| Crystal | Space group | System | Theory | Result |
|---|---|---|---|---|
| intermetallic MnRh3(10-12) slab | P63/mmc, #194 | - | ML-r²SCAN | specific surface energy 2.26 J m-2 |
| La2SbPCl8F8 | P21/m | - | ML-r²SCAN | static dielectric constant ε_0 6.28 |
| Rb3Tl4Br7 | Cmmm | - | ML-r²SCAN+rVV10 | predicted band gap E_g 3.07 eV |
| intermetallic Ti2VPd8(131) slab | C2/m, #12 | - | ML-r²SCAN | WF 4.62 eV |
| calcium thorium arsenide CaThAs2 | I-42d, #122 | - | ML-HSEsol | static dielectric constant ε_0 25.3 |
| La3As2S | Immm, #71 | - | ML-r²SCAN+rVV10 | shear modulus μ 45.8 GPa |
| Ca2SnRuS6O8 | P-1, #2 | - | ML-r²SCAN | ΔE_f -1.65 eV per atom |
| BaWO4 (barium tungstate) | I41/a, #88 | (001) slab, from the bulk band edges | ML-r²SCAN | ionization energy 7.38 eV |